Properties predicted by machine learning for possibly hypothetical materials (not first-principles results).

rhombohedral Au$_{5}$In (R32) | ML-r2SCAN (remark: probably metallic, and in good metals electrons carry most of the heat) | lower limit of lattice thermal conductivity 0.401 W/m-K